Machine-learning estimates, not calculations

## R-3m HgIn(10-14) on R-3m Ca2AsI(0001)
ML-r2SCAN+rVV10 results
remark: this method failed a lab check: work of separation
work of separation: 0.53 J/m^2

## TiIr3(110)/thallium indium disulfide (10-12) junction
ML-r2SCAN+rVV10 results
remark: this method failed a lab check: work of separation
work of separation: 2.55 J/m^2